These calculated values have been blurred a little, so none is exact

We ran approximate HSE06 on Al_i diffusion in β-Ga2O3 (charge state +3) and found that its migration energy barrier along the [0 0 1] direction is 0.9 eV.

When Pt migration by the interstitial mechanism in C in Fd-3m (diamond-cubic, charge 0) is calculated with approximate r2SCAN, the migration energy (Em) for three-dimensional transport is 4.47 eV.

We ran approximate r2SCAN on Ca_i diffusion in cuprite Cu2O (charge state +2) and found that its migration energy (Em) for three-dimensional transport is 0.17 eV.

We ran approximate HSE06 on Hf on Ge's site next to a vacancy of O in alpha-quartz GeO2 in P3121 and found that its (2+/0) defect level below the bottom of the conduction band is 2.6 eV.

When a carbon divacancy (V_C–V_C) in β-SiC is calculated with approximate HSE06, the Eb ((V_C–V_C)²⁺ formed from V_C¹⁺ + V_C¹⁺, positive if bound) is 1.21 eV.

We ran approximate HSE06 on S on O's site next to Si on Hf's site in monoclinic HfO2 in P21/c (remark: S_O–Si_Hf(+4) has rearranged away from the named sites; a level of S_O–Si_Hf may be missing) and found that its (4+/0) defect level above the top of the valence band is 1.78 eV.

When a pair made of a Mg substitutional on Al and an Al vacancy (Mg_Al–V_Al) in theta-Al2O3 is calculated with approximate HSE06 (remark: Mg_Al–v_Al can rearrange into a lower defect), the (1-/2-) defect level below the bottom of the conduction band is 5.18 eV.

We ran approximate HSE06 on Cr_i diffusion in wurtzite AlN (charge state 0) (remark: At the highest saddle the closed shell isn't the lowest electronic state; If the spin changes on the way, to 4 unpaired electrons, the barrier in r2SCAN could be as low as 1.31 eV; If the spin changes on the way, to 4 unpaired electrons, the barrier in HSE06 could be as low as 1.23 eV; If the spin changes on the way, to 2 unpaired electrons, the barrier in r2SCAN in the smaller cell could be as low as 1.58 eV) and found that its migration barrier within the (0 0 1) plane is 2.49 eV.

When a pair made of Bi on a lattice site and interstitial Si (Bi_Si–Si_i) in diamond cubic Si in Fd-3m is calculated with approximate HSE06, the Eb (Fermi level in the middle of the gap, positive if bound) is -0.3 eV.

When a pair made of a Zr substitutional on Y and interstitial O (Zr_Y–O_i) in cubic Y2O3 in Ia-3 is calculated with approximate HSE06, the Eb (Fermi level in the middle of the gap, positive if bound) is 0.81 eV.

We ran approximate HSE06 on a pair made of a Li substitutional on Zn and a F interstitial (Li_Zn–F_i) in indium gallium zinc oxide (InGaZnO4) in P2/m (ordered alloy structure) (remark: Li_Zn–F_i can rearrange into a lower defect) and found that its (1-/2-) defect level above the top of the valence band is 0.85 eV.

When a pair made of a Fe substitutional on Ga and a Be interstitial (Fe_Ga–Be_i) in wurtzite GaN in P63mc is calculated with approximate HSE06, the (2+/1+) defect level above the top of the valence band is 1.34 eV.

We ran approximate HSE06 on B on Si's site next to Ti on Hf's site in HfSiO4 in I41/amd (remark: the host may rearrange around B_Si–Ti_Hf(+2)) and found that its Eb ((B_Si–Ti_Hf)²⁺ formed from B_Si¹⁺ + Ti_Hf¹⁺, positive if bound) is 0.77 eV.

When C on O's site next to Mg on Hf's site in HfZrO4 in Pc (an ordered alloy) is calculated with approximate HSE06 (remark: the host may rearrange around C_O(+4)), the Eb ((C_O–Mg_Hf)²⁺ formed from C_O⁴⁺ + Mg_Hf²⁻, positive if bound) is 2.83 eV.

We ran approximate HSE06 on a pair made of a N substitutional on O and a F interstitial (N_O–F_i) in monoclinic ZrO2 in P21/c (remark: N_O–F_i(+6) can rearrange into a lower defect; the host may rearrange around N_O–F_i(+6); N_O–F_i(+6) may not be converged; N_O–F_i can rearrange into a lower defect; F_i(+1) can rearrange into a lower defect; F_i can rearrange into a lower defect) and found that its Eb ((N_O–F_i)⁶⁺ formed from N_O⁵⁺ + F_i¹⁺, positive if bound) is 1.43 eV.

We ran approximate HSE06 on a pair made of an As substitutional on Te and an As substitutional on Te (As_Te–As_Te) in zinc-blende CdTe in F-43m and found that its Eb (Fermi level in the middle of the gap, positive if bound) is 0.28 eV.

When As-vacancy-assisted migration of As-site P in zinc-blende GaAs (charge state +1) is calculated with approximate HSE06, the migration energy (Em) for three-dimensional transport is 2.45 eV.

We ran approximate HSE06 on a pair made of a Si-on-N antisite and an O interstitial (Si_N–O_i) in beta-Si3N4 (remark: Si_N–O_i(+1) can rearrange into a lower defect; the host may rearrange around Si_N–O_i(+1); Si_N–O_i can rearrange into a lower defect) and found that its (1+/1-) defect level above the top of the valence band is 2.38 eV.

When a pair made of a C substitutional on B and a Mg substitutional on B (C_B–Mg_B) in h-BN is calculated with approximate HSE06, the (1+/0) defect level below the bottom of the conduction band is 4.43 eV.

We ran approximate r2SCAN on Pd_i diffusion in α-quartz SiO2 (charge state 0) and found that its migration energy barrier along the [0 0 1] direction is 0.12 eV.

When He_i diffusion in bulk 2H-MoS2 (charge state 0) is calculated with approximate r2SCAN, the migration barrier within the (0 0 1) plane is 0.73 eV.

When a pair made of a Li substitutional on Be and a Be vacancy (Li_Be–V_Be) in α-BeO is calculated with approximate HSE06 (remark: Li_Be–v_Be can rearrange into a lower defect), the Eb ((Li_Be–V_Be)⁰ formed from Li_Be¹⁻ + V_Be¹⁺, positive if bound) is 0.33 eV.

We ran approximate HSE06 on a pair made of a Si substitutional on Al and an Al vacancy (Si_Al–V_Al) in rhombohedral AlLaO3 in R-3c (remark: the host may rearrange around Si_Al–v_Al(+2); the host may rearrange around Si_Al–v_Al(+1)) and found that its (2+/1+) defect level below the bottom of the conduction band is 4.75 eV.

When N on O's site next to a vacancy of O in cubic Sc2O3 in Ia-3 is calculated with approximate HSE06, the (2+/1+) defect level below the bottom of the conduction band is 4 eV.